Compound; Method; Remark; E_form [eV/atom]
amorphous Se13S87; ML-r²SCAN+rVV10; a learned potential made the glass; 0.07
non-crystalline Hf0.49B0.13H0.38; ML-r²SCAN; a learned potential made the glass; -0.43
non-crystalline Ga0.33Si0.3Zr0.25W0.12O1.96; ML-r²SCAN+rVV10; a learned potential made the glass; -2.71
a-Co0.9Hf0.04B0.06; ML-r²SCAN; a learned potential made the glass; 0.06